## orthorhombic Ga3 La1 Ru2 [Cmcm]
ML-DFT-r2SCAN results
interband ε2 (0.75 eV): 54

## rhombohedral Se8 W1 Zr3 [R-3m]
ML-r2SCAN+rVV10 results
interband ε2 (0.75 eV): 3.87

## tetragonal Ag3 La2 Pd1 Sn4 [P4/mnc]
ML-DFT-r2SCAN results
interband ε2 (0.75 eV): 35.8

## rhombohedral Ag1 Mg3 Pt6 Sb2 [R3m]
ML-DFT-r2SCAN results
interband ε2 (0.75 eV): 46.3

## Y5Ru2Rh [I4/mcm]
ML-DFT-r2SCAN results
interband ε2 (0.75 eV): 48.2

## orthorhombic Cu1 Mn1 Pt1 Rh1 [Pbam]
ML-DFT-r2SCAN results
interband ε2 (0.75 eV): 56

## rhombohedral Al4 Ga2 La1 Pt1 [R-3m]
ML-DFT-r2SCAN results
interband ε2 (0.75 eV): 33.0

## SrLa2Ga [C2/m]
ML-DFT-r2SCAN results
interband ε2 (0.75 eV): 46.2

## trigonal Au2 Bi1 La2 Si1 [P3m1]
ML-DFT-r2SCAN results
interband ε2 (0.75 eV): 15.6

## orthorhombic N2 Ti1 W1 [Pnma]
ML-DFT-r2SCAN results
interband ε2 (0.75 eV): 36.5

## Sr2Ni3Pb4 [I4/mmm]
ML-r2SCAN+rVV10 results
interband ε2 (0.75 eV): 42.9

## monoclinic As2 Ba1 Pt2 [C2/m]
ML-DFT-r2SCAN results
interband ε2 (0.75 eV): 23.2